Rough figures, taken from calculations and perturbed at random.

For Ru(i) migration in rutile O2Sn (triply positive, unpaired electrons: 1) (remark: r2SCAN's barrier changed by -0.32 eV from the smaller supercell to the larger, so it may not be converged in the cell's size; If the spin changes on the way, to 3 unpaired electrons, the barrier in r2SCAN could be as low as 1.95 eV; If the spin changes on the way, to 3 unpaired electrons, the barrier in HSE06 could be as low as 2.03 eV), the three-dimensional diffusion barrier (upper limit) expected from approximate r²SCAN is 2.40 eV.
What does approximate HSE06 give for the Ec − ε(2-/4-) of the O(i)–O(i) pair in orthorhombic HfO2 (Pca2_1) (remark: O_i–O_i(-4) may not be converged)? about 3.9 eV.
The approximate r²SCAN+rVV10 value of the work of separation for the tetragonal Nb3Si(100)/tetragonal Hf3Si2(100) interface is about 3.91 J/m2.
With exchange and correlation described by approximate HSE06+SOC, the conduction band offset ΔEc (positive if lower in GaAs0.375P0.625) for GaAs0.375P0.625/Al0.375Ga0.625As0.0625P0.9375 on GaP(001) is about -0.49 eV.
